Surrogate-model predictions

## orthorhombic Cu2GeTe3 (010)/tetragonal IrO2 (110) stack
ML-predicted r2SCAN+rVV10 results
work of separation (WoS): 1.07 J/m2